Estimates, from a fitted model

# ML-estimated static dielectric constant ε(0); ML-estimated enthalpy of formation from the elements [eV atom⁻¹]
Mg0.86Fe0.14O, 10.5, -2.84
BaTb2Pd0.8Pt0.2O5, 21.5, -3.00
Co2.08Sc0.92SbS6, 19.6, -0.81
Ag4SnH32Se4O16, 7.1, -0.82
P0.04C3.96H3ON2Br, 3.94, -0.07
Ce0.85La0.15O1.885, 23.9, -3.80
TbY6GaO12, 13.0, -3.72
Pb0.49Sn0.51Se, 180, -0.46
Ta2Ge2Pb4O13, 166, -2.07
Zn2Si2SnS8, 9.2, -0.82
CsC2SeSN2, 6.0, -0.09
Pb0.47Sn0.53Se (Fm-3m, cubic), 254, -0.46
Ca0.95Sr0.05O, 12.6, -3.28
SrTiSi3O9, 9.2, -3.23
KCdCu7Ir2Cl9O8, 7.2, -0.92
Sr2NiMo2O7 (P-421m), 15.8, -2.40
CsCuBrF6, 5.2, -1.72
AgCoS2, 12.8, -0.39
Ba2DyNbCe0.0176Tb0.0004O6.04, 41.0, -3.42
SnAs2O7 (Pa-3, cubic), 7.5, -1.56
CsHoV4O12 (P21/c, monoclinic), 11.2, -2.67
Ni3GaB6PO12, 7.8, -2.15
Cs3Tb2Cl9, 7.4, -2.57
Ba2YbNb0.25Sb0.75Ce0.018O6.036, 23.6, -3.14
YTiNbO6, 25.2, -3.37
SrNiTe2O6, 9.9, -1.67
Sn0.5La0.5O2, 15.2, -2.81
ordered K2.5Li0.5S2ClO6, 6.0, -1.96
Rb3YbSeI4, 6.6, -1.71
Ce0.23Sm0.77O1.8, 19.5, -3.72
GeSPbO6 (P312, trigonal), 24.6, -1.58
Sr4PrB3O10, 11.1, -3.22